C25H31O2Rh (P1, triclinic) was studied in ML-r2SCAN+rVV10, where its valence-band density-of-states effective mass equals 12.9 m0.
Within ML-r2SCAN+rVV10, Ag4HgCl7 (P-1) is found to have a T_D of 143 K.
SrCo(CO3)F2 (P6_3, hexagonal) was studied in ML-r2SCAN+U and HSE06, where its maximum thickness-shear electromechanical coupling coefficient k² equals 1.7 %.
Ba5OSe4 (I4) was studied in ML-r2SCAN+rVV10, where its electron effective mass in the ab plane equals 0.48 m0.
the (100) Ba2MnO4 surface (I4/mmm, tetragonal) (from the bulk band edges) was studied in ML-r2SCAN+U, where its E_vac − E_CBM equals 3.04 eV.
K3W2N5 (I4_1, tetragonal) was studied in ML-r2SCAN shifted to the HSE06 gap, where its lowest photon energy with direct absorption coefficient α_dir ≥ 10 μm⁻¹ equals 3.23 eV.
Within ML-DFT (r2SCAN), La7Cd3In10Ag12 (P4/nmm) is found to have a density of states at the Fermi energy including spin-orbit interaction of 0.561 per eV per atom.
Within ML-r2SCAN+rVV10, CaYNi2 (R3m, rhombohedral) is found to have an rms band velocity at the Fermi level of 3.74 ×10⁵ m/s.
CaLa2Ge3Pt3 (P2_13, cubic) was studied in ML-DFT (r2SCAN), where its ρ_calc equals 9.3 g cm⁻³.
Within ML-DFT (r2SCAN), C12AuAl3 (Pmmm, orthorhombic) is found to have a maximum Drude plasma frequency of 3.31 eV.
Within ML-r2SCAN+rVV10, ordered TaTe0.5S1.5 (Cmmm, orthorhombic) is found to have a cohesive energy E_c including the spin-orbit interaction of 5.50 eV atom⁻¹.
Within ML-DD-r2SCANH with spin-orbit coupling, Al2TeH2Se (P-6m2, hexagonal) is found to have a minimum direct energy gap less the fundamental gap with the dielectric-dependent hybrid DD-r²SCANH of 0.345 eV.
Pm-3m LaSn3(100) on F-43m GaAs(100) was studied in ML-r2SCAN+rVV10, where its interface dipole potential step ΔV equals -1.23 eV.
Y3VSn (Cmcm, orthorhombic) was studied in ML-DFT (r2SCAN), where its wavelength of the dip in R(λ) equals 493 nm.
Nb4CSn2N (P-3m1, trigonal) was studied in ML-DFT (r2SCAN), where its small-sphere absorption in water over the 400–700 nm range equals 15.0 μm²/μm³.
AgCuZnSiOS3 (P1, triclinic) was studied in ML-DFT (r2SCAN), where its magnetic moment equals 0.000 μB/atom.